Wherever a method is named below, the value is a machine-learned estimate of what it would give, not a calculation or measurement. Some random noise has been added.

We consider Ti (0001)/TiB (210) with 6.8e14 atoms/cm² of Mg between film and substrate (remark: not checked against measurements), for which the ML-estimated r2SCAN meta-GGA relaxed work of separation (cost per unit area of detaching the film, with the impurity on the more favourable face) is 2.3 J/m^2.
If ML-estimated r2SCAN+rVV10 is used for Mo-terminated Mo<sub>3</sub>Si (110) coated with Hf (0001), with F impurities at 5.0e14 cm⁻² at the boundary (remark: this method has passed no lab check, and failed one on pairs that react), the resulting work of separation is about 2.8 J/m^2.
The value we adopt for the ML-estimated r2SCAN+rVV10 relaxed work of separation of the Pd (111)/ZnWO<sub>4</sub> (010) interface with a sheet density of 2.9e14 N atoms per cm² (remark: this method failed a lab check: a work of adhesion's change between two substrates) is 0.6 J/m^2.
For MgTiO<sub>3</sub> (10-14) covered first with B at an areal density of 5.3 nm^-2 and then with Sb (0001) (remark: this method failed a lab check: a work of adhesion's change between two substrates), the ML-estimated r2SCAN+rVV10 interfacial work of separation (both surfaces relaxed, impurity retained by the one that binds it more strongly) is about 0.3 J/m^2.
For an interface holding 1/4 ML of H between Cu (111) and SrF<sub>2</sub> (110) (remark: not checked against measurements), the ML-estimated r2SCAN meta-GGA work of separation is 0.4 J/m^2.
Using ML-estimated r2SCAN+rVV10, we find that the relaxed separation work (lower of the values for leaving the impurity on the film or on the substrate) for ZrO2-terminated BaZrO<sub>3</sub> (001) covered first with 4.5 atoms/nm² of Cl and then with Cu (001) (remark: this method failed a lab check: a work of adhesion's change between two substrates) is 0.6 J/m^2.
With ML-estimated r2SCAN+rVV10, the work of separation (relaxed separated slabs minus the joined interface, per unit area, with the impurity on its preferred side) for the Ni (001)/N-terminated ε-TaN-structured TaN (11-21) interface with 7.6 B atoms per square nanometre (remark: this method has passed no lab check, and failed one on pairs that react) is 2.9 J/m^2.
The ML-estimated r2SCAN+rVV10 value of the relaxed work of separation (cost per unit area of detaching the film, with the impurity on the more favourable face) for the Mo (110)/Mo-terminated Mo<sub>2</sub>B (001) stack with 11.4 atoms/nm² of Mg between the layers (remark: this method has passed no lab check, and failed one on pairs that react) is 3.3 J/m^2.
For a layer of Sr (111) on a substrate of TaN-terminated Ta<sub>2</sub>N (-12-11) with 12.7 H atoms per square nanometre sandwiched between them (remark: this method has passed no lab check, and failed one on pairs that react), ML-estimated r2SCAN+rVV10 gives the relaxed work of separation as 1.7 J/m^2.
The ML-estimated r2SCAN+rVV10 functional places the relaxed work of separation for β-gallia-structured Al<sub>2</sub>O<sub>3</sub> (100) covered first with 3.1e14 N atoms per square centimetre and then with Ir (001) (remark: this method failed a lab check: a work of adhesion's change between two substrates) at 0.9 J/m^2.
Within ML-estimated r2SCAN+rVV10, the relaxed work of separation (cost per unit area of detaching the film, with the impurity on the more favourable face) for an overlayer of Bi (0001) on NiSi (011) with C at a coverage of 2.00 ML at the buried interface (remark: this method has passed no lab check, and failed one on pairs that react) comes to 0.4 J/m^2.
[ML-estimated r2SCAN+rVV10] The relaxed work of separation (impurity left on the energetically preferred surface) for Co (0001) bonded to CeO<sub>2</sub> (111) with 11.8 atoms/nm² of C in between (remark: this method failed a lab check: a work of adhesion's change between two substrates) is 0.9 J/m^2.
Here the work of separation (relaxed separated slabs minus the joined interface, per unit area, with the impurity on its preferred side) for TiAl (101) in contact with tetragonal zirconia-structured HfO<sub>2</sub> (101) across an interface containing 1.0e15 Ti atoms per square centimetre (remark: not checked against measurements) is given by ML-estimated r2SCAN meta-GGA as about 2.5 J/m^2.
Turning to Rh (001) on Ti<sub>2</sub>N (111) with 10.1 O atoms per square nanometre between them (remark: this method has passed no lab check, and failed one on pairs that react), the ML-estimated r2SCAN+rVV10 interfacial work of separation (both surfaces relaxed, impurity retained by the one that binds it more strongly) amounts to 1.3 J/m^2.
Within ML-estimated r2SCAN+rVV10, the relaxed work of separation for Pd (001) on polar orthorhombic hafnia-structured ZrO<sub>2</sub> (110) with H impurities at 4.5e14 cm⁻² between them (remark: this method failed a lab check: a work of adhesion's change between two substrates) comes to 1.3 J/m^2.
